Fr2Ge2O3 (Pnma); ML-r2SCAN+rVV10; Tr(κL)/3 of the isotopically pure material at 300 K (BTE, r2SCAN functional) 0.92 W/m·K
a-Si0.96Sr0.04OxNy (N/(N+O) = 0.23); an ML model of a learned potential; density 2.55 g/cm3
amorphous Si69Ca17Nb14 oxide; ML-r2SCAN+rVV10 (remark: a learned potential made the glass); E_form -3.02 eV/atom
crystalline VCuN2/a-ZrO2 interface; ML-r2SCAN meta-GGA (remark: a learned potential made the glass); unrelaxed work of adhesion 1.80 J m⁻²
interface of InxGa1−xAs (x = 0.5625) with MgS1−xSex (x = 0.5625), pseudomorphic on Zn0.375Mg0.625S(001); ML-HSE06 + spin-orbit coupling (remark: this method failed a lab check); electron barrier from In0.5625Ga0.4375As into MgS0.4375Se0.5625 0.77 eV
R-3c TeO3(01-12) on Fd-3m La2Zr2O7(110); ML-r2SCAN+rVV10 with HSE06 band edges; hole barrier from TeO3 into La2Zr2O7 -1.81 eV
Ba3Cd2TeSe2S2 (P1); ML-HSE06+D3; formation energy from the elements -1.63 eV/atom
Pa (Fm-3m), dilute Ga solute; ML-r2SCAN meta-GGA; ΔH_sol (elemental solute reference) -0.57 eV
Zn4Ni6O12Te (I-43m); ML-r2SCAN meta-GGA; static k value 10.3
ZnBiO3 (P1); ML-r2SCAN meta-GGA; αV/3 at 300 K 8.7 ppm/K
C20H15Br2NO (P-1); ML-r2SCAN+rVV10 and HSE06; static k value 3.91
LiTlBa2Mg4W2O8(PO4)4 (C2/m); ML-r2SCAN meta-GGA; ε∞ (r2SCAN) 3.09
HfNi2Ga contact to AlGaN2(000-1); ML-r2SCAN with HSE06 band edges (remark: this method failed a lab check); φBn 2.08 eV
t-ZrO2, Cl substituting for O, under the most favorable growth conditions for the defect; ML-r2SCAN with HSE06 band edges (remark: further charges may be stable); formation energy ΔEf with the Fermi level at the center of the bandgap 0.87 eV
Na3ScO3 (P-1); ML-r2SCAN meta-GGA; estimated energy gap 3.13 eV
Co3Mo2Pd3 (I-43m); ML-PBEsol + spin-orbit coupling; electron-phonon resistivity at 300 K 52 micro-ohm cm